Learned estimates of DFT results for known or invented materials:

Task: estimate the ML-r²SCAN+rVV10 result for the (100) surface of Na2CuSb in Cmcm.
Answer: IP 2.55 eV